compound, symmetry, functional, estimated band gap Eg [eV]
Sr7La6In14CoBi9, P4/mmm, ML-r2SCAN, 0.00